Machine-learning estimates for real and hypothetical materials:

formula & space group & case & functional & result \\
\hline
Zr3B2N2 & P63/mmc & (10-13) surface & ML-RPBE & E$_{ad}$ of O using RPBE -2.50 eV \\
C$_{11}$H$_{11}$N$_{3}$O$_{7}$ & P$\bar{1}$ & (104)-oriented surface, from the bulk band edges & ML-hybrid DFT (HSE06) & IP 6.88 eV \\